Estimates for ideal, clean interfaces

{"formula": "V2GaC (0001) on Sr2NBr (0001)", "xc": "ML-r²SCAN+rVV10", "remark": "this method failed a lab check: work of separation", "work of separation [J/m²]": 0.89}
{"formula": "Ni3N (0001) on InSe (0001) [P6_3/mmc]", "xc": "ML-r²SCAN+rVV10", "remark": "this method failed a lab check: work of separation", "work of separation [J/m²]": 1.23}
{"formula": "NaF (100) on Ca3GeO (121)", "xc": "ML-r²SCAN+rVV10", "work of separation [J/m²]": 0.5}
{"formula": "Cu (100) on Ba3SiO5 (110)", "xc": "ML-r²SCAN+rVV10", "remark": "this method failed a lab check: work of separation", "work of separation [J/m²]": 1.07}